Rough figures, taken from calculations and perturbed at random.

For a pair made of a fluorine dopant on an oxygen site and an aluminum dopant on a magnesium site in B1 MgO, approximate DFT-r2SCAN gives the relative energy of the most stable configuration found at 3.64 Å separation (q = +2, closest pair set to zero) as about -0.29 eV.
We report the approximate DFT-r2SCAN relative energy of the most stable configuration found at 4.6 Å separation (q = -1, closest pair set to zero) for a pair made of a niobium dopant on a hafnium site and a carbon dopant on an oxygen site in baddeleyite-type HfO2 as 1.1 eV.
The approximate DFT-r2SCAN value of the relative energy of the most stable configuration found at 3.3 Å separation (q = -2, closest pair set to zero) for Li on Ga's site next to S on O's site in β-Ga2O3 (C2/m) is about 0.6 eV.
In the case of a pair made of a substitutional bismuth atom and a substitutional aluminum atom in diamond cubic Si (Fd-3m), the relative energy of the most stable configuration found at 5.45 Å separation (q = 0, closest pair set to zero) from approximate DFT-r2SCAN is 0.31 eV.
Evaluating the relative energy of the most stable configuration found at 4.33 Å separation (q = +3, closest pair set to zero) for a pair made of an oxygen vacancy and a silicon dopant on an aluminum site in corundum (Al2O3) (remark: Si_Al–v_O can rearrange into a lower defect) with approximate DFT-r2SCAN gives about 0.01 eV.
For the relative energy of the most stable configuration found at 3.73 Å separation (q = 0, closest pair set to zero) for a pair made of a fluorine dopant on an oxygen site and an aluminum dopant on a hafnium site in baddeleyite-type HfO2, the approximate DFT-r2SCAN value is about 0.4 eV.
With the approximate DFT-r2SCAN functional, the relative energy of the most stable configuration found at 4.78 Å separation (q = +2, closest pair set to zero) for a pair made of a silicon dopant on a boron site and a silicon dopant on a boron site in cubic BAs (F-43m) works out to -0.10 eV.
Applied to a pair made of a sodium dopant on a zinc site and a sodium dopant on a zinc site in B4 ZnO, approximate DFT-r2SCAN gives the relative energy of the most stable configuration found at 4.56 Å separation (q = -2, closest pair set to zero) as about -0.48 eV.
Method: approximate DFT-r2SCAN; property: relative energy of the most stable configuration found at 4.14 Å separation (q = +1, closest pair set to zero); structure: a pair made of a molybdenum dopant on a tungsten site and a chlorine dopant on a selenium site in 2H-WSe2; value: 0.0 eV.
The entry for a pair made of an oxygen vacancy and a silicon dopant on an indium site in c-In2O3 records the approximate DFT-r2SCAN relative energy of the most stable configuration found at 4.78 Å separation (q = +3, closest pair set to zero) as about 1.3 eV.
